Surrogate-model predictions for known or invented materials.

Calculations on CuTe<sub>7</sub>Pt<sub>9</sub> (P6<sub>3</sub>/mmc) with ML-DFT-r2SCAN yield an intrinsic resistivity at 300 K of 43.7 μΩ cm.
With ML-DFT-r2SCAN, we obtain for V<sub>3</sub>ZnC (C2/m) an intrinsic resistivity at 300 K of 102 μΩ cm.
Calculations on Ac2Ni2Ga (Immm) with ML-DFT-PBEsol yield an intrinsic resistivity at 300 K of 63 μΩ cm.
Calculations on ZrNb<sub>2</sub>C<sub>3</sub> (P-3m1) with ML-DFT-r2SCAN yield an intrinsic resistivity at 300 K of 29.4 μΩ cm.
Calculations on Y<sub>6</sub>NiPt (Pmc2<sub>1</sub>) with ML-DFT-r2SCAN yield an intrinsic resistivity at 300 K of 208 μΩ cm.
Calculations on ScGaSn (P6<sub>3</sub>/mmc) with ML-PBEsol with spin–orbit coupling yield an intrinsic resistivity at 300 K of 30.7 μΩ cm.
With ML-DFT-r2SCAN, we obtain for LaSbIr9RhO25 (C2/m) an intrinsic resistivity at 300 K of 65 μΩ cm.
Calculations on TaMn21NbB9 (R-3m) with ML-DFT-PBEsol yield an intrinsic resistivity at 300 K of 119 μΩ cm.
With ML-DFT-PBEsol, we obtain for Mg<sub>3</sub>ZnGa<sub>4</sub> (C2/m) an intrinsic resistivity at 300 K of 11.8 μΩ cm.
Calculations on In<sub>5</sub>Hf<sub>3</sub> (Pm-3m) with ML-DFT-r2SCAN yield an intrinsic resistivity at 300 K of 29.7 μΩ cm.
With ML-DFT-r2SCAN, we obtain for Y10In3Cu4Sn3 (Imm2) an intrinsic resistivity at 300 K of 137 μΩ cm.
Calculations on Mg<sub>2</sub>Al<sub>2</sub>AgPt<sub>2</sub> (P2<sub>1</sub>/m) with ML-PBEsol with spin–orbit coupling yield an intrinsic resistivity at 300 K of 11.9 μΩ cm.
With ML-DFT-PBEsol, we obtain for NaSr<sub>7</sub>Zn<sub>14</sub>Co<sub>2</sub>As<sub>16</sub> (P-3m1) an intrinsic resistivity at 300 K of 99 μΩ cm.
With ML-DFT-PBEsol, we obtain for CrCoGe (Pnma) an intrinsic resistivity at 300 K of 112 μΩ cm.
Calculations on SiPd<sub>3</sub> (P6<sub>3</sub>/mmc) with ML-DFT-r2SCAN yield an intrinsic resistivity at 300 K of 19.3 μΩ cm.
With ML-DFT-PBEsol, we obtain for La9YIn2 (P4/mmm) an intrinsic resistivity at 300 K of 118 μΩ cm.